These calculated values have been blurred a little, so none is exact.

Going by approximate r2SCAN meta-GGA, the association energy for Zn(Ga)′ + H(i)^• -> (Zn(Ga)-H(i))^× (> 0 is attractive) for Zn on Ga's site next to interstitial H in CuAu-I ordered InGaAs2 (P-4m2, an ordered alloy) should be 0.52 eV.
This section concerns the H(i)–H(i) complex in rhombohedral LaAlO3, whose association energy for H(i)′ + H(i)^• -> (H(i)-H(i))^× (> 0 is attractive) in approximate HSE06 hybrid DFT is 1.78 eV.
Here the association energy for As(Si)^• + Zn(Si)′′ -> (As(Si)-Zn(Si))′ (> 0 is attractive) for As on Si's site next to Zn on Si's site in diamond cubic Si (Fd-3m) is given by approximate HSE06 hybrid DFT as 1.75 eV.
At the approximate HSE06 hybrid DFT level, the association energy for EF = Ev + Eg/2 (> 0 is attractive) for the Al(Hf)–Mg(Hf) complex in ordered Hf0.5Zr0.5O2 (Pc, modeled as an ordered alloy) is about -0.1 eV.
In the approximate HSE06 hybrid DFT description of the Si(Al)–V(O) complex in rhombohedral LaAlO3 (R-3c), the association energy for Si(Al)^• + V(O)^• -> (Si(Al)-V(O))^•• (> 0 is attractive) is -0.13 eV.
We report the approximate HSE06 hybrid DFT association energy for Mo(In)^•• + N(O)′ -> (Mo(In)-N(O))^• (> 0 is attractive) for the Mo(In)–N(O) complex in cubic In2O3 as 1.5 eV.
The entry for the Ga(Si)–S(O) complex in α-quartz SiO2 (P3_221) (remark: Ga_Si–S_O(+3) has rearranged away from the named sites; Ga_Si–S_O(+3) may not be converged; S_O(+2) may not be converged; the host may rearrange around S_O(+2)) records the approximate PBE0 association energy for Ga(Si)^• + S(O)^•• -> (Ga(Si)-S(O))^••• (> 0 is attractive) as about 4.61 eV.
